Compound  Space group  Method  Static ε$_r$
Cd2SnGeN4  I-4  ML-r²SCANh  12.3
VO(OH)2  C2/c  ML-r²SCAN+U+rVV10 and HSE06  8.3
LiAl$_5$O$_2$N$_4$  Pmc2$_1$, no. 26  ML-r²SCANh  7.5
Ag$_2$GeN$_2$  P2/c, no. 13  ML-r2SCAN  12.8
Ag$_2$Zn$_2$(SO$_4$)$_3$  P2$_1$3, no. 198  ML-HSE06  9.5
BaMg$_5$O$_6$  C2/m, no. 12  ML-r2SCAN  21.3
Hf$_3$MgZn$_2$Fe$_3$O$_{12}$  Imma, no. 74  ML-r²SCAN+U and HSE06  14.1
Zn$_3$Al$_2$O$_6$  R3, no. 146  ML-r2SCAN  7.2
Pm$_3$LuSc$_2$Si$_3$O$_{15}$  C2/m, no. 12  ML-r²SCAN and r²SCAN+rVV10  14.5
Cu$_2$BeSiS$_4$  I$\bar{4}$2m, no. 121  ML-HSEsol  7.7
WSeO  P$\bar{3}$m1, no. 164  ML-r²SCAN and r²SCAN+rVV10  11.6
Mg13Be2Al2S3N10  P-1  ML-r2SCAN  13.9